Within ML-r2SCAN with HSE06 band edges, ScNi2/diamond(110) (remark: this method failed a lab check) is found to have a φBn of 4.17 eV.
Ti2Pd/AlGaN2(0001) was studied in ML-r2SCAN with HSE06 band edges (remark: this method failed a lab check), where its φBn equals 0.89 eV.
Hf3Rh5 on Ge(110) was studied in ML-r2SCAN with HSE06 band edges (remark: this method failed a lab check), where its φBn equals 0.55 eV.
La3In/SiGe(100) was studied in ML-r2SCAN with HSE06 band edges (remark: this method failed a lab check), where its φBn equals 0.30 eV.
Within ML-r2SCAN with HSE06 band edges, Ni4B3/c-BN(001) (remark: this method failed a lab check) is found to have a φBn of 3.11 eV.
Nb3Rh/CdZnTe2(001) was studied in ML-r2SCAN with HSE06 band edges (remark: this method failed a lab check), where its φBn equals 0.84 eV.
Within ML-r2SCAN with HSE06 band edges, V3Ir on c-BN(001) (remark: this method failed a lab check) is found to have a φBn of 3.37 eV.
Within ML-r2SCAN with HSE06 band edges, Ni3Ge on AlGaAs2(001) (remark: this method failed a lab check) is found to have a φBn of 0.92 eV.